Machine-learning estimates for known or invented materials (not simulated directly):

Within ML-r²SCAN+rVV10 with HSE06 band edges, a Sb(0001) coating on MgSiN2(100) (β-NaFeO2 type) is found to have a ΦBn of 3.13 eV.
Within ML-r²SCAN+rVV10 with HSE06 band edges, a Ce(001) coating on Si3N4(10−10) (α-silicon nitride structure) is found to have a ΦBn of 3.30 eV.
a Co(0001) coating on AlF3(01−12) (rhombohedral trifluoride type) was studied in ML-r²SCAN+rVV10 with HSE06 band edges, where its ΦBn equals 2.34 eV.
Within ML-r²SCAN+rVV10 with HSE06 band edges, an In(101) coating on BaSO4(001) (baryte type) is found to have a ΦBn of 3.70 eV.